ML estimates for known or invented materials.

At the ML-r2SCAN+rVV10 level, Ir3AuBi8 in R-3, No. 148 shows a ħω_p of 3.04 eV.

At the ML-r²SCAN level, InZn4Ag in F-43m, No. 216 shows a ħω_p of 7.64 eV.